Learned estimates of DFT results for possibly hypothetical materials

NaCa2Fe2AgO8 (No. 5) by ML-r2SCANh -> static dielectric constant 17.4
Sr3Al3Ge2TaO14 (No. 150) by ML-DFT-r2SCAN -> static dielectric constant 11.7
AgInSn2Se6 (Cc) by ML-HSEsol -> static dielectric constant 9.7
Rb2ThTe3 (No. 12) by ML-r2SCAN+rVV10 -> static dielectric constant 10.7
neodymium metaphosphate (No. 1) by ML-DFT-r2SCAN -> static dielectric constant 6.45
SnGe2O4 (C2/c) by ML-r2SCAN and r2SCAN+rVV10 -> static dielectric constant 11.4
LiMnVF6 (No. 102) by ML-r2SCAN and HSE06 -> static dielectric constant 7.7
magnesium selenate (No. 82) by ML-r2SCANh -> static dielectric constant 3.62